# Output of a DFT surrogate for materials that may not exist (not calculations)

At the ML-r2SCAN and r2SCAN+rVV10 level, CsScCdSe3 (P1) shows an electronic permittivity of 5.10.
At the ML-r2SCAN level, DySbO₄ (P2₁/c) shows an electronic permittivity of 3.99.
At the ML-r2SCAN level, Ti₂Pd₂GaBi (I4̄2d) shows an electronic permittivity of 23.8.
At the ML-r2SCAN and r2SCAN+rVV10 level, SiSn₄GeSe₈ (Pnma) shows an electronic permittivity of 10.0.